Calculated results with some random noise added

At the approximate hybrid DFT (HSE06) level, S migration by the vacancy mechanism in Si3N4 (space group P63/m) (β-phase, on N's site, paired with a vacancy of N, charge +2) shows a migration barrier (in all three dimensions) of 5.13 eV.
At the approximate hybrid DFT (HSE06) level, tin substituting for gallium adjacent to a hydrogen interstitial (Sn<sub>Ga</sub>–H<sub>i</sub>) in wurtzite GaN (space group P6<sub>3</sub>mc, hexagonal) shows a binding energy (positive if they attract) (Sn_Ga(+1) + H_i(+1) → Sn_Ga–H_i(+2)) of -0.63 eV.
At the approximate hybrid DFT (HSE06) level, zinc substituting for gallium adjacent to an antimony-site vacancy (Zn<sub>Ga</sub>–V<sub>Sb</sub>) in GaSb-I (remark: v_Sb can rearrange into a lower defect) shows a binding energy (positive if they attract) (Zn_Ga(-1) + v_Sb(+1) + 2 h⁺ → Zn_Ga–v_Sb(+2)) of 0.45 eV.
At the approximate hybrid DFT (HSE06) level, niobium substituting for hafnium adjacent to an oxygen-site vacancy (Nb<sub>Hf</sub>–V<sub>O</sub>) in baddeleyite-type HfO<sub>2</sub> shows a binding energy (positive if they attract) (Nb_Hf(0) + v_O(+1) → Nb_Hf–v_O(+1)) of 0.58 eV.
According to approximate hybrid DFT (HSE06), lithium substituting for aluminum (Li<sub>Al</sub>) in wurtzite AlN (space group P6<sub>3</sub>mc, hexagonal) has a transition level above valence band (-1/-2) of 1.95 eV.
At the approximate hybrid DFT (HSE06) level, interstitial tin (Sn<sub>i</sub>) diffusion in zinc blende BAs (space group F-43m, cubic) (doubly positive) (remark: r2SCAN's barrier changed by +1.13 eV from the smaller supercell to the larger, so it may not be converged in the cell's size; In r2SCAN the search met a form with two or more host atoms on other elements' sites, 2.9 eV under the path's top) shows a migration barrier (in all three dimensions) of 2.94 eV.
At the approximate hybrid DFT (HSE06) level, titanium substituting for hafnium adjacent to yttrium substituting for hafnium (Ti<sub>Hf</sub>–Y<sub>Hf</sub>) in zircon-type HfSiO<sub>4</sub> shows a binding energy (positive if they attract) (between neutral defects) of 0.54 eV.
At the approximate hybrid DFT (HSE06) level, carbon substituting for aluminum adjacent to zirconium substituting for aluminum (C<sub>Al</sub>–Zr<sub>Al</sub>) in alpha-Al<sub>2</sub>O<sub>3</sub> (remark: C_Al–Zr_Al(-4) has rearranged away from the named sites; the host may rearrange around C_Al–Zr_Al(-4); the host may rearrange around C_Al(-3)) shows a binding energy (positive if they attract) (C_Al(-3) + Zr_Al(-1) → C_Al–Zr_Al(-4)) of 4.36 eV.
At the approximate hybrid DFT (HSE06) level, boron substituting for carbon adjacent to a fluorine interstitial (B<sub>C</sub>–F<sub>i</sub>) in 4H-SiC shows a binding energy (positive if they attract) (Fermi level at mid-gap) of 0.83 eV.
According to approximate hybrid DFT (HSE06), interstitial silicon (Si<sub>i</sub>) diffusion in wurtzite ZnO (space group P6<sub>3</sub>mc, hexagonal) (net charge +4) has a migration barrier (within the (0 0 1) plane) of 2.29 eV.
According to approximate hybrid DFT (HSE06), antimony at a substitutional site adjacent to a carbon interstitial (Sb<sub>Si</sub>–C<sub>i</sub>) in diamond cubic Si (space group Fd-3m, cubic) has a transition level above valence band (+1/0) of 1.06 eV.
At the approximate hybrid DFT (HSE06) level, F on O's site next to interstitial H in HfZrO4 (space group Pc) (an ordered alloy) shows a transition level above valence band (+2/0) of 4.17 eV.
At the approximate hybrid DFT (HSE06) level, silicon substituting for gallium adjacent to a gallium-site vacancy (Si<sub>Ga</sub>–V<sub>Ga</sub>) in CuAu-I ordered InGaAs<sub>2</sub> (space group P-4m2, tetragonal) (ordered mixed crystal) (remark: Si_Ga–v_Ga(-2) can rearrange into a lower defect; Si_Ga–v_Ga can rearrange into a lower defect; v_Ga can rearrange into a lower defect) shows a binding energy (positive if they attract) (Si_Ga(+1) + v_Ga(-3) → Si_Ga–v_Ga(-2)) of 1.02 eV.
At the approximate hybrid DFT (HSE06) level, carbon substituting for oxygen (C<sub>O</sub>) in low quartz (SiO<sub>2</sub>) shows a transition level above valence band (-1/-2) of 5.91 eV.
According to approximate hybrid DFT (HSE06), hafnium substituting for zirconium adjacent to a zirconium-site vacancy (Hf<sub>Zr</sub>–V<sub>Zr</sub>) in baddeleyite (ZrO<sub>2</sub>) (remark: the host may rearrange around Hf_Zr–v_Zr(0); Hf_Zr–v_Zr can rearrange into a lower defect; the host may rearrange around v_Zr(0); v_Zr can rearrange into a lower defect) has a binding energy (positive if they attract) (Fermi level at the host's own trapped hole's level) of -0.08 eV.
At the approximate hybrid DFT (HSE06) level, interstitial tin (Sn<sub>i</sub>) diffusion in zinc blende InP (space group F-43m, cubic) (doubly positive) shows a migration barrier (in all three dimensions) of 0.71 eV.
At the approximate hybrid DFT (HSE06) level, carbon substituting for nitrogen (C<sub>N</sub>) in BN (space group F-43m, cubic) shows a transition level above valence band (+1/0) of 0.85 eV.
At the approximate DFT (r2SCAN) level, interstitial lithium (Li<sub>i</sub>) diffusion in zinc blende ZnSe (space group F-43m, cubic) (singly positive) shows a migration barrier (in all three dimensions) of 0.52 eV.
At the approximate hybrid DFT (HSE06) level, an oxygen-site vacancy adjacent to an oxygen-site vacancy (V<sub>O</sub>–V<sub>O</sub>) in cubic Sc<sub>2</sub>O<sub>3</sub> (space group Ia-3, cubic) shows a binding energy (positive if they attract) (v_O(-1) + v_O(0) → v_O–v_O(-1)) of 0.59 eV.
According to approximate hybrid DFT (HSE06), aluminum substituting for zinc adjacent to a sulfur-site vacancy (Al<sub>Zn</sub>–V<sub>S</sub>) in zinc blende ZnS (space group F-43m, cubic) has a transition level above valence band (+3/+1) of 0.95 eV.
According to approximate hybrid DFT (HSE06), tin substituting for gallium adjacent to a zinc-on-gallium antisite (Sn<sub>Ga</sub>–Zn<sub>Ga</sub>) in InGaZnO<sub>4</sub> (space group P2/m, monoclinic) (ordered mixed crystal) has a binding energy (positive if they attract) (Sn_Ga(+1) + Zn_Ga(0) → Sn_Ga–Zn_Ga(+1)) of -0.3 eV.
At the approximate hybrid DFT (HSE06) level, interstitial antimony (Sb<sub>i</sub>) diffusion in rhombohedral LaAlO<sub>3</sub> (space group R-3c, rhombohedral) (triply positive) shows a migration barrier (in all three dimensions) of 1.8 eV.
According to approximate hybrid DFT (HSE06), F on O's site next to N on O's site in hexagonal La2O3 (space group P-3m1) (remark: the host may rearrange around F_O–N_O(+5); F_O–N_O(+5) may not be converged; F_O–N_O(+3) has rearranged away from the named sites; the host may rearrange around F_O–N_O(+3)) has a transition level below conduction band (+5/+3) of 3.37 eV.
According to approximate hybrid DFT (HSE06), F on O's site next to F on O's site in rutile TiO2 (space group P42/mnm) (remark: sensitive to the host's soft mode) has a binding energy (positive if they attract) (Fermi level at the host's own trapped electron's level) of 0.39 eV.